Machine-learning estimates for possibly hypothetical materials

According to ML-DFT (r2SCAN), GeRhBi (Pnma) has an elastic stiffness C44 of 43 GPa. According to ML-DFT (r2SCAN), Y3CrO6 (R-3) has an elastic stiffness C44 of 71 GPa. At the ML-DFT (r2SCAN) level, SrCuB (Pnma) shows an elastic stiffness C44 of 25 GPa. At the ML-DFT (r2SCAN) level, CuAgGa5 (P4/mmm) shows an elastic stiffness C44 of 12 GPa. At the ML-DFT (r2SCAN) level, CdAlSnO6 (P-31c) shows an elastic stiffness C44 of 40 GPa. According to ML-DFT (r2SCAN), Na5Ca2Si6Ag3Pd3 (I-4m2) has an elastic stiffness C44 of 29 GPa. According to ML-r²SCAN+rVV10, BaIn2Se2S2 (Cccm) has an elastic stiffness C44 of 15 GPa. According to ML-r²SCAN+rVV10, V2Se (P-31m) has an elastic stiffness C44 of 69 GPa. At the ML-r²SCAN+rVV10 level, RbGdTe4 (Pmmm) shows an elastic stiffness C44 of 11 GPa. At the ML-DFT (r2SCAN) level, GdPdAu (P-62m) shows an elastic stiffness C44 of 39 GPa. According to ML-DFT (r2SCAN), RaCd2(ZrO3)2F2 (Cmcm) has an elastic stiffness C44 of 35 GPa. At the ML-r²SCAN+U level, NiV2Ir2O10 (P-1) shows an elastic stiffness C44 of 84 GPa. According to ML-r²SCAN+rVV10, Tm2ZrS5 (Pnma) has an elastic stiffness C44 of 56 GPa. According to ML-r²SCAN+rVV10 and r²SCAN, Li3AsSe2S (P-43m) has an elastic stiffness C44 of 13 GPa. According to ML-r²SCAN+U and HSE06, MnHfRuO6 (P42nm) has an elastic stiffness C44 of 106 GPa. According to ML-DFT (r2SCAN), Ca2Pd4GeSb3 (P-4m2) has an elastic stiffness C44 of 15 GPa.